{"compound": "melt-quenched amorphous Si-Al-O-N (cation ratio Si:Al = 88:12, N/(N+O) = 0.28)", "method": "an ML model of a learned potential", "density [g/cm^3]": 2.55}
{"compound": "PdAs", "space_group": "P4/mmm, #123", "system": "neutral vacant As site, As-rich growth conditions", "method": "ML-r²SCAN", "formation energy E_f [eV]": 0.52}